ML estimates for known or invented materials:

When the (111) face of sodium calcium plutonium oxide (Na₃Ca₂PuO₆) [No. 12] (from the bulk band edges) is calculated with ML-DFT-HSE06, the VBM depth below vacuum is 4.75 eV.
We ran an ML model of the study of a defect (r2SCAN, against HSE06's band edges, with one trapped carrier's self-interaction removed) on La incorporated on the W sublattice (La_W) in γ-bismuth tungstate (remark: further charges may be stable) and found that its defect formation energy at mid-gap under the most favorable growth conditions is 2.55 eV.
We ran ML-r2SCAN+rVV10 on C₁₂H₁₀CoKN₁₀ [No. 15] and found that its estimated bandgap energy is 4.30 eV.
When interstitial Se in SeO2 [Fd-3] (in the growth that favours it most) is calculated with ML-r2SCAN with HSE06 band edges (remark: further charges may be stable), the formation energy with the Fermi level at midgap is 3.05 eV.
We ran ML-r2SCAN and HSE06 on strontium copper fluoride (Sr₂CuF₆) [No. 139] and found that its optical dielectric constant is 2.33.
When Nb2MnTiSi2 [Pmc21] is calculated with ML-DFT-r2SCAN, the modulus of rigidity (G) is 107 GPa.
We ran ML-DFT-r2SCAN on potassium molybdenum oxide (K₁₆Mo₇O₂₉) [No. 6] and found that its Tr(κL)/3 of the isotopically pure material at 300 K (BTE, r2SCAN functional) is 0.48 W m⁻¹ K⁻¹.
We ran ML-DD-RSH-CAM on a S vacancy (V_S) in gadolinium indium sulfide (Gd₃InS₆) [No. 58] (remark: further charges may be stable) and found that its (0/−) thermodynamic transition level above the valence band edge is 1.97 eV.
We ran ML-DFT-HSE06 on N incorporated on the O sublattice (N_O) in barium praseodymium lutetium oxide (BaPr₂Lu₂O₇) [No. 4] (remark: further charges may be stable; 4f levels left out) and found that its (0/−) thermodynamic transition level above the valence band edge is 2.03 eV.
We ran ML-r2SCAN+rVV10 on manganese aluminum telluride (MnAl₂Te₄) [No. 121] (remark: without LO-TO splitting) and found that its highest optical phonon frequency at Γ is 348 1/cm.
We ran ML-r2SCAN+U on gallium vanadium oxide (Ga₄V₂O₉) [No. 15] and found that its modulus of rigidity (G) is 79 GPa.
We ran ML-DD-RSH-CAM on N incorporated on the O sublattice (N_O) in boron suboxide [No. 166] (remark: further charges may be stable) and found that its (0/−) thermodynamic transition level above the valence band edge is 1.68 eV.